Estimated by a model fitted to DFT

compound	theory	remark	result
P4/mmm TiAl(101) on a Pm-3m NiAl(110) substrate	ML-r2SCAN+rVV10	-	work of separation per unit area 3.33 J/m^2
Hf(0001) on Mo-ended SrMoO3(001) (cubic perovskite structure)	ML-r2SCAN+rVV10	this method has passed no lab check, and failed one on pairs that react	interface separation energy 3.79 J/m^2